All values below are estimates from a machine-learned model of what the named method would give, not calculations or measurements. Some random noise has been added.

The ML-DFT (r2SCAN) functional places the best-site segregation energy (interface minus semiconductor interior) for substitutional Ge at the Si(100) face beneath a layer of Ni2B (remark: an idealized interface) at about 0.02 eV.
Evaluating the trapping energy (energy released when the neutral cluster binds one more neutral interstitial) for the complex formed when a single Li interstitial joins a vacancy whose nearest neighbours include three Mg in diamond-cubic Ge (Fd-3m) with ML-hybrid DFT (HSE06) gives 1.1 eV.
For reference, the ML-DFT (r2SCAN) segregation energy (minimum dopant energy over interface sites minus its energy within the semiconductor) for the Ag interstitial at the interface of IrSi on Si(110) (remark: an idealized interface) is -1.5 eV.
This section concerns the (As_{Ge}–S_{Ge}) defect complex in diamond-cubic Ge (Fd-3m, no. 227), whose Eb (energy released on pairing) for neutral defects in ML-hybrid DFT (HSE06) is 1.2 eV.
The neutral-interstitial binding energy that ML-hybrid DFT (HSE06) assigns to the dopant-decorated vacancy Zn4V in diamond cubic Si after capturing interstitial Co is 1.7 eV.
With ML-r2SCAN+rVV10, the work of separation after relaxation for Au(001) bonded to MoB2(10-14) with S impurities at 8.6e14 cm⁻² in between (remark: this method has passed no lab check, and failed one on pairs that react) is about 0.4 J/m2.
We report the ML-DFT (r2SCAN) bulk-to-interface transfer energy (dopant energy at the best interface site minus that in the semiconductor) for the B_Si substitutional defect at the interface between TaRh3 (relaxed from COD 1537859) and SiGe(100) (remark: an idealized interface) as about -0.5 eV.
For the interfacial work of separation of Os(0001) deposited over C impurities at 9.5e14 cm⁻² on β-gallia-type Ga2O3(100) (remark: this method failed a lab check: a work of adhesion's change between two substrates), ML-r2SCAN+rVV10 yields about 0.7 J/m2.
Turning to a vacancy decorated with two Bi and one As on adjacent substitutional sites in α-germanium, the ML-hybrid DFT (HSE06) full dissociation energy (cost of separating the cluster into a vacancy and individual dopants, all neutral) amounts to 4.8 eV.
Checked the ML-r2SCAN+rVV10 relaxed separation work for Pd(001) deposited over 2.3 atoms of F per square nanometre on baddeleyite-type HfO2(-111) (remark: this method failed a lab check: a work of adhesion's change between two substrates) and got 1.6 J/m2.
This section concerns the In2SV cluster in α-Ge, whose total association energy (energy released when the vacancy and all dopants come together, all species neutral) in ML-hybrid DFT (HSE06) is about 4.5 eV.
If you need the relaxed work of separation (impurity left on the energetically preferred surface) for the Sc(0001)/W2C(111) junction incorporating P at 1.21 monolayer coverage (remark: not checked against measurements), ML-DFT (r2SCAN) gives 1.4 J/m2.
The predicted impurity-modified work of separation for a layer of In(101) on a substrate of MoSi-terminated Mo3Si(001) with B at a dose of 1.2e15 cm^-2 sandwiched between them (remark: not checked against measurements), using ML-DFT (r2SCAN), is 1.33 J/m2.
The pair binding energy for neutral defects (> 0 is attractive) that ML-hybrid DFT (HSE06) assigns to the La–C complex (La_Be–C_O) in bromellite (BeO) is 6.07 eV.
For an interface between NiGe (MnP type) and SiGe(100) containing substitutional Sb (remark: an idealized interface), the segregation energy (final minus initial energy as the dopant leaves the semiconductor interior for the best interface site) expected from ML-DFT (r2SCAN) is about -0.63 eV.
Note that the ML-DFT (r2SCAN) relaxed film-substrate work of separation for the Ag(111)/Ru-terminated RuSi(111) junction incorporating Cl at an areal density of 6.8 nm^-2 (remark: not checked against measurements) is 0.41 J/m2.
